{"formula": "Au(111) on a MgF2(100) substrate", "xc": "ML-r²SCAN+rVV10", "remark": "this method failed a lab check", "W_sep [J m-2]": 0.29}
{"formula": "cubic VIr3", "sg": "#221", "case": "single Ir ↔ V site swap, charge: 0", "xc": "ML-r2SCAN", "total energy change on exchanging the positions of two nearby atoms [eV]": 2.17}
{"formula": "LiFeGeO4", "sg": "C2221", "xc": "ML-r²SCAN+U", "predicted band gap E_g [eV]": 3.32}
{"formula": "orthorhombic CsTbSiS4", "sg": "#19", "xc": "ML-HSE06", "electronic part of the relative permittivity (ε_el)": 4.17}
{"formula": "monoclinic Ac3IrC4", "sg": "#12", "xc": "ML-r²SCAN+rVV10", "bulk modulus B [GPa]": 91}
{"formula": "Sc3W/amorphous Al2O3 interface", "xc": "ML-r2SCAN", "remark": "a learned potential made the glass", "work per unit area to separate the interface without relaxation [J m-2]": 4.12}
{"formula": "ML PdSe2 on a CoSi2(110) electrode", "xc": "ML-r²SCAN+rVV10", "energy per unit area to separate the interface into unrelaxed slabs [J m-2]": 2.53}
{"formula": "ZnTe0.4375Se0.5625/GaAs heterostructure, coherently strained to (001)-oriented In0.375Al0.625As", "xc": "ML-HSE06 + SOC", "remark": "this method failed a lab check", "E_v(ZnSe0.5625Te0.4375) - E_v(GaAs) [eV]": -0.50}
{"formula": "ZnS0.3125Se0.1875Te0.5/Ge0.375Si0.625 heterostructure, coherently strained to (110)-oriented Ge", "xc": "ML-HSE06 + SOC", "remark": "this method failed a lab check", "E_v(ZnS0.3125Se0.1875Te0.5) - E_v(Si0.625Ge0.375) [eV]": -0.58}
{"formula": "Si0.263C0.737:H glass (5 at.% H, 1.979 g/cc)", "xc": "ML-r²SCAN+rVV10", "remark": "a learned potential made the glass", "Young's modulus of elasticity [GPa]": 139}
{"formula": "trigonal TlCr5S8", "sg": "#143", "xc": "ML-GW (G0W0 from HSE06)", "predicted band gap E_g [eV]": 1.74}
{"formula": "W3Pt on amorphous HfSiO4", "xc": "ML-r2SCAN", "remark": "a learned potential made the glass", "work per unit area to separate the interface without relaxation [J m-2]": 1.55}
{"formula": "indium-calcium-selenium glass (57 at.% In, 10 at.% Ca and 33 at.% Se)", "xc": "ML-r²SCAN+rVV10", "remark": "a learned potential made the glass", "energy of formation ΔE_f [eV/atom]": -0.48}
{"formula": "monoclinic Sr3Ca2Am10O30", "sg": "#12", "case": "Sr_i migration, ion charge: 2, path: the easiest", "xc": "ML-r²SCAN on a learned potential's paths", "migration barrier [eV]": 1.02}
{"formula": "Zr-Al-Ti-Sn-O glass (cation ratio Zr:Al:Ti:Sn = 58:17:16:9)", "xc": "ML-r²SCAN+rVV10", "remark": "a learned potential made the glass", "Young's modulus of elasticity [GPa]": 138}
{"formula": "Co3Lu/amorphous Al2O3 interface", "xc": "ML-r2SCAN", "remark": "a learned potential made the glass; this method failed a lab check", "effective work function of the metal on the dielectric [eV]": 3.63}
{"formula": "rhombohedral Sc6Hf21N25 (01-12)", "sg": "#166", "xc": "ML-PBEsol", "surface energy [J m-2]": 1.84}
{"formula": "orthorhombic Cd3HgGe4O12", "sg": "#55", "xc": "ML-r²SCANh", "remark": "without LO-TO splitting", "highest-frequency Γ mode without LO–TO splitting [cm⁻¹]": 806}
{"formula": "hexagonal GdSiTl", "sg": "#189", "xc": "ML-r2SCAN", "predicted band gap E_g [eV]": 0.00}
{"formula": "AgMgGaSe3", "sg": "Cm", "case": "(010) surface", "xc": "an ML model of the study of adsorption in HSE06 (starting from r²SCAN+rVV10's structures)", "energy of adsorption of CO from the Heyd–Scuseria–Ernzerhof (HSE06) functional [eV]": -0.42}
{"formula": "hexagonal Nd2Ti2SiO9 (20-21)", "sg": "#187", "xc": "an ML model of the study of adsorption in HSE06 (starting from r²SCAN's structures)", "energy of adsorption of OH from the Heyd–Scuseria–Ernzerhof (HSE06) functional [eV]": 1.12}
{"formula": "Hf-Al-Ti-O glass (cation ratio Hf:Al:Ti = 69:25:6)", "xc": "ML-r²SCAN with HSE06's shift", "remark": "a learned potential made the glass; this method failed a lab check", "predicted band gap energy by the Tauc method [eV]": 4.48}
{"formula": "monoclinic La2SnO5", "sg": "#12", "xc": "ML-r2SCAN", "total (electronic + ionic) dielectric constant": 15.7}
{"formula": "orthorhombic Y5Ir3O12", "sg": "#18", "xc": "ML-HSE06", "predicted band gap E_g [eV]": 3.05}